Hf2NiO6 in P212121, no. 19 by ML-r²SCAN+U → energy separation to the next valence band of the same spin 0.000 eV
Rb2AcPuO6 in Fm-3m by ML-r²SCAN → energy separation to the next valence band of the same spin 0.000 eV
YGdSe2I2 in Pmm2, no. 25 by ML-r²SCAN+rVV10 → energy separation to the next valence band of the same spin 0.042 eV
C16H20CaMo6N6O22 in P-1, no. 2 by ML-r²SCAN+rVV10 → energy separation to the next valence band of the same spin 0.026 eV
Nb2CrO6 in P21/c, no. 14 by ML-r²SCAN+U → energy separation to the next valence band of the same spin 0.058 eV
C8H12CuV6O4 in Cmm2, no. 35 by ML-r²SCAN+rVV10 → energy separation to the next valence band of the same spin 0.022 eV
W2NiLi2O8 in P-1, no. 2 by ML-r²SCAN+U → energy separation to the next valence band of the same spin 0.110 eV
Sc5Gd3O12 in P1, no. 1 by ML-r²SCAN → energy separation to the next valence band of the same spin 0.007 eV
MnSn3F14 in R3c by ML-r²SCAN+U+rVV10 → energy separation to the next valence band of the same spin 0.011 eV
Cr3Zn4TeO16 in Pmn21, no. 31 by ML-r²SCAN+U → energy separation to the next valence band of the same spin 0.013 eV
NiAg2P2O7 in P21, no. 4 by ML-r²SCAN+U → energy separation to the next valence band of the same spin 0.003 eV
PuCe2Ca3N6 in C2/m, no. 12 by ML-r²SCAN → energy separation to the next valence band of the same spin 0.039 eV